Predictions of a model fitted to DFT for real and hypothetical materials (not first-principles results):

crystal; theory; remark; work of separation per unit area [J/m^2]
PdSe(110) (P4_2/mbc)/HfSiO4(100) (I4_1/amd); ML-r2SCAN+rVV10; this method failed a lab check; 0.44
LuMg(100) (Pm-3m)/NbN(100) (Fm-3m); ML-r2SCAN+rVV10; this method failed a lab check; 2.72
Pm-3m LaZn(100) on F-43m AlSb(100), fit 2; ML-r2SCAN+rVV10; this method failed a lab check; 2.24
ScRh3(110) (Pm-3m)/Ag2F(10-10) (P-3m1); ML-r2SCAN+rVV10; this method failed a lab check; 2.75